# Surrogate-model predictions

crystal & symmetry & system & functional & defect formation energy [eV] \\
\hline
BaLiN$_2$ & No. 38 & neutral missing N atom, N-rich & ML-r2SCAN & 0.91 \\
Mn$_2$O$_5$PbY & No. 129 & neutral missing Pb atom, Pb-rich & ML-r2SCAN+U & 1.98 \\
C$_5$Ga$_4$Zr$_2$ & No. 166 & neutral missing C atom, C-rich & ML-r2SCAN & -0.49 \\
BeCu$_2$Si & No. 139 & neutral missing Be atom, Be-rich & ML-r2SCAN & -0.61 \\
Al2TeO2 & I41md & neutral Al vacancy, Al-rich & ML-r2SCAN & 6.87 \\
Ga8Te3S5 & R3m & neutral Te vacancy, Te-rich & ML-r2SCAN+rVV10 & 1.89 \\
La$_3$MnN$_5$ & No. 140 & neutral missing N atom, N-rich & ML-r2SCAN & 0.36 \\
TaWC2 & R-3m & neutral C vacancy, C-rich & ML-r2SCAN & -0.48 \\